Estimated by a model fitted to DFT

{"formula": "film of Mg (0001) on corundum-type Al2O3 (11−20)", "xc": "ML-predicted r2SCAN+rVV10", "remark": "this method failed a lab check: a work of adhesion's change between two substrates", "work of separation [J/m^2]": 1.1}
{"formula": "YGa2 (0001) [P6/mmm]/ThN (100) [Fm-3m] stack", "xc": "ML-predicted r2SCAN+rVV10", "work of separation [J/m^2]": 1.9}
{"formula": "Ru4Si3 (001) [Pnma]/ZrB12 (100) [Fm-3m] stack", "xc": "ML-predicted r2SCAN+rVV10", "work of separation [J/m^2]": 3.6}
{"formula": "film of Ta (110) on LaInO3 (001)", "xc": "ML-predicted r2SCAN+rVV10", "remark": "this method failed a lab check: a work of adhesion's change between two substrates", "work of separation [J/m^2]": 3.7}
{"formula": "Ir (100) [Fm-3m]/LaNbO4 (010) [C2/c] stack", "xc": "ML-predicted r2SCAN+rVV10", "remark": "this method failed a lab check: work of separation", "work of separation [J/m^2]": 1.1}
{"formula": "P4/mmm NbIr(101) on Pca21 CoAsS(010)", "xc": "ML-predicted r2SCAN+rVV10", "remark": "this method failed a lab check: work of separation", "work of separation [J/m^2]": 2.5}
{"formula": "I41/amd YPO4(100) on I4/mmm Th2N2Te(101)", "xc": "ML-predicted r2SCAN+rVV10", "work of separation [J/m^2]": 0.8}
{"formula": "ZrTe (10-11) [P-6m2]/YbIn (111) [Pm-3m] stack", "xc": "ML-predicted r2SCAN+rVV10", "work of separation [J/m^2]": 2}
{"formula": "R-3m Cs2O(0001) on I4/mmm Ba2PbO4(110)", "xc": "ML-predicted r2SCAN+rVV10", "work of separation [J/m^2]": 0.5}
{"formula": "Hf3Te2 (001) [I4/mmm]/YSi2 (10-11) [P6/mmm] stack", "xc": "ML-predicted r2SCAN+rVV10", "work of separation [J/m^2]": 0.5}
{"formula": "Fd-3m LaRu2(100) on I41/a CaWO4(001)", "xc": "ML-predicted r2SCAN+rVV10", "remark": "this method failed a lab check: work of separation", "work of separation [J/m^2]": 1.5}
{"formula": "HfW2 (111) [Fd-3m]/Bi (0001) [R-3m] stack", "xc": "ML-predicted r2SCAN+rVV10", "work of separation [J/m^2]": 2.6}
{"formula": "BaAgP (0001) [P63/mmc]/Sc2O2S (0001) [P63/mmc] stack", "xc": "ML-predicted r2SCAN+rVV10", "work of separation [J/m^2]": 0.5}
{"formula": "Li (100) [Im-3m]/LaPd3 (100) [Pm-3m] stack", "xc": "ML-predicted r2SCAN+rVV10", "work of separation [J/m^2]": 2.7}
{"formula": "Fm-3m RbBr(100) on R-3m Cs2O(0001)", "xc": "ML-predicted r2SCAN+rVV10", "work of separation [J/m^2]": 0.2}
{"formula": "MoC (10-10) [P-6m2]/YPt2 (110) [Fd-3m] stack", "xc": "ML-predicted r2SCAN+rVV10", "work of separation [J/m^2]": 3.7}